{"compound": "MnGa6Hg4Te8S15", "space_group": "P42, No. 77", "method": "ML-HSE06", "estimated band gap [eV]": 1.88}
{"compound": "SbAsSe", "space_group": "Pmn21", "method": "ML-HSE06 with spin-orbit coupling", "estimated band gap [eV]": 0.09}
{"compound": "Th3Mg13S19", "space_group": "Cmcm", "method": "ML-HSE06+D3", "estimated band gap [eV]": 2.84}
{"compound": "Rb8NaLiAg2O6", "space_group": "P-1", "method": "ML-HSE06", "estimated band gap [eV]": 2.64}
{"compound": "K3Tl3Cd3Tc2Br20", "space_group": "P3m1", "method": "ML-HSE06", "estimated band gap [eV]": 2.25}
{"compound": "SiIn4Te5", "space_group": "I4/mmm, No. 139", "method": "ML-evGW0", "estimated band gap [eV]": 0.20}
{"compound": "Sr3(AsO4)2 (strontium arsenate)", "space_group": "P21/c, No. 14", "method": "ML-HSE06", "estimated band gap [eV]": 5.83}
{"compound": "Fr5Cs2W3Se7", "space_group": "P21", "method": "ML-HSE06", "estimated band gap [eV]": 0.87}
{"compound": "Al8P6Te3", "space_group": "P3m1, No. 156", "method": "ML-HSE06", "estimated band gap [eV]": 0.95}
{"compound": "Mg2Sc12Ti6GeN8", "space_group": "P4/mmm, No. 123", "method": "ML-HSE06", "estimated band gap [eV]": 0.00}
{"compound": "ordered Na0.5Li0.5NH2SO3", "space_group": "P21, No. 4", "method": "ML-HSE06", "estimated band gap [eV]": 7.37}
{"compound": "Rh2ZnCa2", "space_group": "Immm", "method": "ML-HSE06", "estimated band gap [eV]": 0.00}
{"compound": "TlB15As8P8", "space_group": "C2, No. 5", "method": "ML-HSE06", "estimated band gap [eV]": 1.10}
{"compound": "NaZr3USe6S4", "space_group": "P21", "method": "ML-DD-RSH-CAM", "estimated band gap [eV]": 1.58}
{"compound": "HgGa4As4Se", "space_group": "I-4", "method": "ML-HSE06", "estimated band gap [eV]": 0.91}
{"compound": "Sn3Cd2As4", "space_group": "C2/m, No. 12", "method": "ML-HSE06", "estimated band gap [eV]": 0.00}